Surrogate-model predictions

orthorhombic BaZnOS(110) covered by tetragonal FePt(100); surrogate r2SCAN+rVV10 (remark: this method failed a lab check: work of separation); separation work 1.9 J m-2
trigonal CaI2(0001) covered by B2 YbIn(111); surrogate r2SCAN+rVV10 (remark: this method failed a lab check: work of separation); separation work 0.3 J m-2
P63/mmc Sr(10-10) on P63/mmc Hf3Al3C5(0001); surrogate r2SCAN+rVV10; separation work 1.6 J m-2
orthorhombic TiGe2(111) covered by orthorhombic FeB(210); surrogate r2SCAN+rVV10; separation work 2.2 J m-2